Estimates, from a fitted model

ML-estimated band gap [eV]
Pnma Pt2OI2, 1.0
LaV2ClO9, 3.1
SrMg3.2Be0.8P6, 1.5
PbBrCl, 4.0
K2Al3AgSe6, 2.8
I-4 Be0.8Pd0.2Sr4O5, 2.8
NaFe2BiO5, 1.8
Rb7TaP4, 1.5
K2TeI5.94Cl0.06, 1.4
Al0.09Ga0.91As, 1.5
Na2ZnGeTe4, 1.1
Ga3Ag3GeSe8, 1.9
CuFe0.92Mn0.08O2, 1.3
N2H12MgCl2Br2O2, 5.9
Li2SrGeTe4, 1.2
Sr3Si3Ag6Sn2S14, 2.0
InP0.7Sb0.3, 0.8
P21/c LaVS0.1O3.9, 2.2
Bi0.01Mg0.99O, 6.6
Cr2Mg0.97Cd0.03S4, 1.7
GeI4O12, 3.9
Tl(AuS)2, 1.6
K0.06Tl0.94Br, 2.9
Co0.94Mn0.06O3, 1.5